Estimated by a model fitted to DFT

h-BN (P63/mmc), substitutional In on the B site and In occupying one B site side by side by ML-predicted HSE06 => pair binding energy (In_B(0) + In_B(0) → In_B–In_B(0)) -0.07 eV
4H-SiC, Cl at a C site paired with interstitial N by surrogate HSE06 => charge-neutral pair binding energy 2.24 eV
zircon, ZrSiO4, complex of an indium atom occupying a zirconium site and lanthanum on the silicon site by ML-predicted HSE06 => neutral complex dissociation energy 1.16 eV
zinc-blende GaSb, nearest-neighbor pair of the Ga vacancy and substitutional Hf on the Ga sublattice by surrogate HSE06 => binding energy (positive if they attract) (Hf_Ga(+1) + v_Ga(-3) → Hf_Ga–v_Ga(-2)) 0.83 eV